Machine-learning estimates, not calculations

We ran ML-predicted HSE06 hybrid DFT on the (Sc_C–Fe_i) defect complex in 4H-SiC and found that its E_bind (isolated defects minus complex) for Sc_C^• + Fe_i^• -> (Sc_C–Fe_i)^•• is 0.9 eV.
We ran estimated HSE06 hybrid DFT on the (N_i–O_i) defect complex in monoclinic ZrO2 and found that its E_bind (isolated defects minus complex) for N_i′ + O_i′′ -> (N_i–O_i)′′′ is 0.03 eV.
We ran ML-HSE06 hybrid DFT on the (Be_W–La_W) defect complex in 2H-WS2 and found that its E_bind (isolated defects minus complex) for Be_W′′ + La_W′ -> (Be_W–La_W)′′′ is 0.24 eV.
We ran surrogate HSE06 hybrid DFT on the (Sn_Ga–Fe_i) defect complex in zincblende GaAs (space group F-43m, no. 216) and found that its E_bind (isolated defects minus complex) for neutral defects is 0.01 eV.